According to ML-r2SCAN+rVV10, PdCS2 in P42/m has a shear modulus of 10.7 GPa.

At the ML-r2SCAN+rVV10 level, the (10-2) face of calcium diantimonide (CaSb2) in P21/m shows an electron work function of 3.75 eV.

According to ML-BEEF-vdW, on RPBE's structures, the (0001) face of manganese silicide (MnSi) in R-3m has an E_ads of OH (BEEF-vdW) of -0.77 eV.

According to ML-DFT (r2SCAN), La2Ti4BiSb2Pd in I4/mmm has a predicted Eg of 0.00 eV.

According to ML-DFT (r2SCAN), Ag and Ni on each other's sites in nickel silver phosphide Ni5AgP in P4/mmm (charge: 0) has an antisite pair formation energy (nearby sites) of 0.00 eV.

At the ML-r2SCAN+rVV10 with HSE06 band edges level, tetragonal YPO4(100) with a trigonal Ta2C(0001) overlayer (remark: this method failed a lab check) shows a Schottky barrier height for electrons of 2.93 eV.

At the ML-DFT (r2SCAN) level, NbW6Mo in Cmmm shows a B0 of 298 GPa.

According to ML-HSE06+SOC, Al0.875Ga0.125As0.625P0.375/MgS0.875Se0.0625Te0.0625 on GaAs0.125P0.875(001) (remark: this method failed a lab check) has a conduction band offset (MgS0.875Se0.0625Te0.0625 relative to Al0.875Ga0.125As0.625P0.375) of 0.28 eV.

At the ML-r2SCAN+rVV10 level, the (103) surface of Tl3Sr2PaTe6 in C2/m (from the bulk band edges) shows a valence band maximum below the vacuum level of 4.53 eV.

At the ML-r2SCAN+rVV10 level, MnBiSe2Cl in C2/m shows a shear modulus of 22.6 GPa.

At the ML-r2SCAN+rVV10 level, SnHfSeS3 in Pmn21 (remark: without LO-TO splitting) shows a highest Γ-point phonon frequency of 338 cm-1.

At the ML-hybrid DFT (HSE06) level, Ga6Ge42Te52 glass (remark: a learned potential made the glass) shows a predicted bandgap without tail states of 1.27 eV.